Crystal & Space group & System & Method & Result \\
\hline
Gd3TaC4 & P21/m & - & ML-r2SCAN & cohesive energy 6.79 eV/atom \\
CaSc3In8Pd10 & R-3m & - & ML-r2SCAN & volume 18.9 Å³ per atom \\
Ti2Co2SnSe & P-4m2 & (001) surface & ML-r2SCAN+rVV10 & estimated gap at face 0.22 eV \\
K2ZrAs2 & Ibam & - & ML-r2SCAN+rVV10 shifted to the HSE06 gap & onset of direct absorption at 10 per μm 1.78 eV \\
Y3Ru4P4 & Immm & - & ML-r2SCAN & highest plasma frequency 3.72 eV \\
Cd(HF2)2 & Fddd & - & ML-r2SCAN+U shifted to the HSE06 gap & estimated onset above band gap 0.461 eV \\
Ni6IrCu & P4/nmm & - & ML-r2SCAN & reflectance (550 nm) 68.8 % \\
Sc4SiPTe2 & P2/m & - & ML-r2SCAN+rVV10 & permittivity at 633 nm (ε1) 6.2 \\